Q: What does an ML model of a dielectric-dependent hybrid with spin–orbit coupling give for the junction between NaTaO3 and BaxPb1−xTiO3 (x = 0.5), (001) orientation, at the in-plane lattice constant of LaLuO3 (remark: this method failed a lab check)?
A: The hole barrier from the first layer into the second is -0.5 eV.

Task: estimate the ML model of a dielectric-dependent hybrid with spin–orbit coupling result for the junction between CaxPb1−xZrO3 (x = 0.5) and PbZrxTi1−xO3 (x = 0.25), (001) orientation, at the in-plane lattice constant of LaScO3 (remark: this method failed a lab check).
Answer: hole barrier from the first layer into the second 0.0 eV

Task: estimate the ML model of a dielectric-dependent hybrid with spin–orbit coupling result for the junction between β-(AlxGa1−x)2O3 (x = 0.375) and β-(AlxGa1−x)2O3 (x = 0.625), (001) orientation, at the in-plane lattice constant of β-Al1.25In0.25Ga0.5O3 (remark: this method failed a lab check).
Answer: hole barrier from the first layer into the second 0.1 eV

Q: What does an ML model of a dielectric-dependent hybrid with spin–orbit coupling give for the junction between CaxPb1−xZrO3 (x = 0.5) and BiScO3, (001) orientation, at the in-plane lattice constant of AgNbO3 (remark: this method failed a lab check)?
A: The hole barrier from the first layer into the second is 0.2 eV.